{"formula": "TiFe6Ge", "sg": "Pm-3", "case": "(221) surface plane", "xc": "ML-r²SCAN", "surface energy [J/m2]": 2.13}